Machine-learning estimates, not calculations

surrogate HSE06 gives Mg on Hf's site next to P on O's site in monoclinic HfO2 (P21/c) a binding energy in the neutral charge state of 4.32 eV. surrogate HSE06 gives a complex of As replacing a Si atom and N in place of one C atom in zinc-blende SiC a complex binding energy for total charge 0 of 0.39 eV.